hexagonal Ba3Na3AlAs5 (space group #189), K_{Ba} by ML-r2SCAN+rVV10 with HSE06 band edges (remark: further charges may be stable) -> (+/0) level relative to the valence band maximum 0.07 eV
amorphous titanium silicon oxynitride (Si/(Ti+Si) = 0.49, N/(N+O) = 0.11) by ML-r2SCAN (remark: a learned potential made the glass) -> formation energy per atom (ΔEf) -2.71 eV/atom